# Estimates from a network trained on simulations for possibly hypothetical materials (not first-principles results)

Formula  Symmetry  Case  Functional  Remark  Result
Ca2Mg2(CN2)N2  P6_3/mmc  -  ML-HSE06 hybrid DFT  -  formation energy from the elements -0.82 eV/atom
Cu alloyed with Bi (T = 500 K)  -  -  ML-r2SCAN meta-GGA  -  segregation free energy at grain boundaries (ΔF_seg) -1.04 eV
RaY2C2O7F2  P-1  (0 0 1) facet, from the bulk band edges  ML-r2SCAN meta-GGA  -  ionization energy 6.22 eV
ML GaTe in contact with Ag (100)  -  -  ML-r2SCAN+rVV10  -  unrelaxed work of separation W_sep 0.63 J m⁻²
In0.375Ga0.625As0.8125Sb0.1875/In0.4375Ga0.5625P0.5Sb0.5, pseudomorphic on InP(001)  -  -  ML-HSE06 + spin-orbit coupling  this method failed a lab check  barrier height for electrons going from In0.375Ga0.625As0.8125Sb0.1875 to In0.4375Ga0.5625P0.5Sb0.5 0.48 eV
NiAu2Zn2  C2/m  -  ML-r2SCAN meta-GGA  -  predicted energy band gap 0.00 eV
ML GaSe in contact with TiTe2  -  -  ML-r2SCAN+rVV10 with HSE06 band edges  this method failed a lab check  n-type SBH 1.58 eV
CsEr2Ag3S5  Cmcm  -  ML-r2SCAN+rVV10  -  bulk modulus 59 GPa